Please note that all values here are machine-learned estimates of the indicated method's results, not actual calculations or measurements. Some random noise has been added.

Modelling the Hf interstitial added to a vacancy with two P on neighbouring lattice sites in germanium with ML-predicted HSE06, one finds that the attachment energy (one extra neutral interstitial joining a neutral cluster, positive if bound) is about 3.5 eV.
As for the nearest-neighbour pair of one C atom in an interstitial position and substitutional Fe on the Si site in SiGe, ordered as zinc blende (the real alloy is random), the pairing energy (isolated neutral defects minus neutral pair, positive if bound) with ML-predicted HSE06 comes out at 2.0 eV.
For the Re_Ge substitutional defect next to Cu on the Ge sublattice in germanium, ML-predicted HSE06 gives the pair binding energy (energy of the isolated neutral defects minus that of the neutral pair) as about 0.61 eV.
For the neutral-pair binding energy of substitutional Li in the first coordination shell of a single C interstitial in Ge, ML-predicted HSE06 yields about 3.01 eV.
The trapping energy (energy released when the neutral cluster binds one more neutral interstitial) for a single Pd interstitial trapped by a single S4V defect in silicon, according to ML-predicted HSE06, is 1.03 eV.
The ML-predicted HSE06 functional places the pairwise binding energy for a single Y atom replacing Ge directly beside one Na atom in place of a host Si atom in SiGe, ordered as zinc blende (the real alloy is random) (remark: all defects neutral) at 3.07 eV.
In the case of W at a site normally held by Ge and Ru on the Si sublattice side by side in SiGe, ordered as zinc blende (the real alloy is random), the binding energy (separated minus paired, all defects neutral) from ML-predicted HSE06 is 1.1 eV.
The ML-predicted HSE06 value of the binding energy (cost of moving the two defects far apart, all species neutral) for the 1NN complex of one Co atom in an interstitial position with the Al-on-Si substitution in SiGe (F-43m) is 1.3 eV.
